{"formula": "Sr₃Ca₅Zn₃Ag", "sg": "Cm", "xc": "ML-r2SCAN", "second-order elastic constant C12 [GPa]": 17}